- GaAs–Hg$_{0.1875}$Zn$_{0.8125}$Se heterointerface grown on Si(001): ML-HSE06 + spin-orbit coupling (remark: this method failed a lab check) band offset VBM(first layer) − VBM(second layer) 0.63 eV
- Cs$_2$H$_4$TeO$_6$ (C2/c, monoclinic), Te-site vacancy: ML-DD-RSH-CAM (remark: further charges may be stable) (+/0) CTL above the VBM 3.53 eV
- AgZn$_2$InTe$_4$ (I-42m, tetragonal): ML-r2SCAN and r2SCAN+rVV10 static dielectric constant κ 11.2
- Sr3GaWO7 (I4mm): ML-HSE06 estimated electronic band gap 1.24 eV
- Rb$_2$(OH)Br (P2$_1$/m, monoclinic): ML-r2SCAN+rVV10 (remark: without LO-TO splitting) highest-frequency Γ mode without LO–TO splitting 3666 cm^-1
- ScW$_2$N$_5$ (P2$_1$/c, monoclinic), N-site vacancy: ML-HSE06 (remark: further charges may be stable) (+/0) CTL above the VBM 2.26 eV
- Ag$_2$In$_2$TeSe$_3$ (C2, monoclinic), antisite In on the Ag sublattice, in the growth that favours it most: ML-r2SCAN+rVV10 with HSE06 band edges (remark: further charges may be stable) defect formation energy E^f for a mid-gap Fermi level 0.47 eV
- HgCd$_2$Te$_2$S (Cmc2$_1$, orthorhombic): ML-r2SCAN+rVV10 effective mass of holes 0.73 m0
- NaTlInGaSe$_4$ (01-12) (R-3m, rhombohedral), from the bulk band edges: ML-r2SCAN ionization energy 5.35 eV
- CdZn$_4$S$_5$ (R3m, rhombohedral), In on the Cd site: ML-HSE06 (remark: further charges may be stable) (+/0) CTL above the VBM 2.66 eV
- Ca3TeO6 (P21/c): ML-r2SCAN electronic part of the relative permittivity (ε$_{el}$) 3.44
- KBaHfNbO$_6$ (F-43m, cubic): ML-r2SCAN+U+rVV10 incompressibility 182 GPa
- YCd$_2$Cu$_5$BS$_7$ (110) (P2$_1$/c, monoclinic), from the bulk band edges: ML-r2SCAN ionization energy 5.07 eV
- Mg(10-10)/single-layer WS$_2$ contact: ML-r2SCAN+rVV10 rigid work of separation 0.50 J/m²
- YCu$_4$Hf$_2$ (P4$_2$/mnm, tetragonal): ML-r2SCAN estimated electronic band gap 0.00 eV
- Ir(111)/single-layer ZrS$_2$ contact: ML-r2SCAN+rVV10 rigid work of separation 1.67 J/m²
- Re(0001)/RuO$_2$(110) stack: ML-r2SCAN+rVV10 (remark: this method failed a lab check) reversible work per unit area to separate the interface into two free surfaces 2.99 J/m²
- NaSi$_3$SbTe$_5$ (R3m, rhombohedral): ML-r2SCAN+rVV10 effective mass of holes 0.49 m0
- β-Al0.75Ga1.25O3/β-Al0.25In0.5Ga1.25O3 on β-Ga2O3(001): an ML model of a dielectric-dependent hybrid + spin-orbit coupling (remark: this method failed a lab check) band offset VBM(first layer) − VBM(second layer) -0.24 eV
- CaSnO2S (P4mm): ML-HSE06 estimated electronic band gap 1.89 eV
- CaMn2Sb2 (P-3m1), (20-21) surface: ML-r2SCAN surface formation energy 0.67 J/m²
- HgGe4O9 (C2): ML-r2SCAN (remark: without LO-TO splitting) highest-frequency Γ mode without LO–TO splitting 919 cm^-1
- amorphous HfO$_2$-TiO$_2$-SiO$_2$ (molar ratio 49:46:5): ML-r2SCAN+rVV10 (remark: a learned potential made the glass) mass density ρ$_m$ 6.67 g cm⁻³
- amorphous Si71La21Y8 oxynitride with 39% N: ML-r2SCAN (remark: a learned potential made the glass) energy of formation (E$_{form}$) -2.39 eV atom⁻¹